Estimates for ideal, clean interfaces

ZrH2 (101)/SrAg5 (10-10); ML-estimated r2SCAN+rVV10; work per unit area to separate the interface into two free surfaces 1.53 J m⁻²
Ca3V2O8 (11-2)/BaCu2O2 (100); ML-estimated r2SCAN+rVV10; work per unit area to separate the interface into two free surfaces 0.85 J m⁻²
ZrB12 (100)/SmSF (001); ML-estimated r2SCAN+rVV10 (remark: this method failed a lab check: work of separation); work per unit area to separate the interface into two free surfaces 1.52 J m⁻²
ZrSiSe (001)/GaS (0001); ML-estimated r2SCAN+rVV10 (remark: this method failed a lab check: work of separation); work per unit area to separate the interface into two free surfaces 0.22 J m⁻²
ZrN (100)/SrGa4 (101); ML-estimated r2SCAN+rVV10; work per unit area to separate the interface into two free surfaces 1.5 J m⁻²
NbP (101)/ErSb (100); ML-estimated r2SCAN+rVV10; work per unit area to separate the interface into two free surfaces 1.82 J m⁻²
InAs (110)/CuAlS2 (110); ML-estimated r2SCAN+rVV10; work per unit area to separate the interface into two free surfaces 0.56 J m⁻²
KNiF3 (100)/Bi2TeO6 (010); ML-estimated r2SCAN+rVV10; work per unit area to separate the interface into two free surfaces 1.19 J m⁻²
Pb (110)/In2O3 (110); ML-estimated r2SCAN+rVV10 (remark: this method failed a lab check: work of separation); work per unit area to separate the interface into two free surfaces 1.27 J m⁻²
ScSi (001)/IrO2 (110); ML-estimated r2SCAN+rVV10; work per unit area to separate the interface into two free surfaces 3.82 J m⁻²
Nb (110)/BaSrTi2O6 (100) [perovskite (110)]; ML-estimated r2SCAN+rVV10 (remark: this method failed a lab check: work of separation); work per unit area to separate the interface into two free surfaces 2.15 J m⁻²
Hf3Te2 (001)/NaBr (100); ML-estimated r2SCAN+rVV10 (remark: this method failed a lab check: work of separation); work per unit area to separate the interface into two free surfaces 0.22 J m⁻²
Pt (001) on Li2CO3 (001); ML-estimated r2SCAN+rVV10 (remark: this method failed a lab check: a work of adhesion's change between two substrates); reversible work per unit area to separate the interface into two free surfaces 0.53 J m⁻²
ZrB2 (0001)/YMg (110); ML-estimated r2SCAN+rVV10; work per unit area to separate the interface into two free surfaces 4.41 J m⁻²
NdSe (100)/CuInO2 (11-20); ML-estimated r2SCAN+rVV10 (remark: this method failed a lab check: work of separation); work per unit area to separate the interface into two free surfaces 1.96 J m⁻²
Fm-3m ScSb(100) on Cmc21 Sr2Nb2O7(010); ML-estimated r2SCAN+rVV10 (remark: this method failed a lab check: work of separation); work per unit area to separate the interface into two free surfaces 0.52 J m⁻²
As (0001)/Bi3Se4 (0001); ML-estimated r2SCAN+rVV10; work per unit area to separate the interface into two free surfaces 0.24 J m⁻²
NiSb2 (110)/ThNi2 (10-11); ML-estimated r2SCAN+rVV10; work per unit area to separate the interface into two free surfaces 2.65 J m⁻²
monoclinic MoTe2 (001)/MnPt (110); ML-estimated r2SCAN+rVV10; work per unit area to separate the interface into two free surfaces 1.3 J m⁻²
Fm-3m PtSn2(111) on P-6m2 NbN(10-10); ML-estimated r2SCAN+rVV10; work per unit area to separate the interface into two free surfaces 0.9 J m⁻²
Sr4As2O (110)/cubic ZrO2 (110); ML-estimated r2SCAN+rVV10; work per unit area to separate the interface into two free surfaces 0.76 J m⁻²
CoPt (100)/ErMg (111); ML-estimated r2SCAN+rVV10; work per unit area to separate the interface into two free surfaces 4.34 J m⁻²
I4/mmm In(101) on R-3m KLaS2(0001); ML-estimated r2SCAN+rVV10 (remark: this method failed a lab check: work of separation); work per unit area to separate the interface into two free surfaces 0.25 J m⁻²
Ba4As2O (110)/SrCuAs (11-20); ML-estimated r2SCAN+rVV10; work per unit area to separate the interface into two free surfaces 0.83 J m⁻²